Estimates, from a fitted model

For each compound: ML-estimated Debye temperature [kelvins]; ML-estimated bulk modulus [GPa]; ML-estimated melting point [K]
Cs2Sn(HO)6: 258 28.3 772
CrCuPd0.6Pt5.4: 278 238 1662
TaMnSb: 283 126 1682
tetragonal GdTl2O4 [I41/a]: 265 126 1527
ZnCr3N: 549 196 1539
TiC12: 1082 202 2182
As2Ti2Ge2OF2: 281 56 1066
K5GeAs3: 195 19.4 981
Lu0.42Sc0.58CrGe: 335 99 1764
K6LaAg3Sb4: 178 21.8 1006
NdCu4As2: 275 95 1378
LaAs2P2: 290 56 1337
C2RuNb: 637 305 2240
Sr2In5P5: 283 59 1263
cubic ZnCu0.98Ni0.02P [F-43m]: 330 93 1197
PrIrCd3: 196 78 1215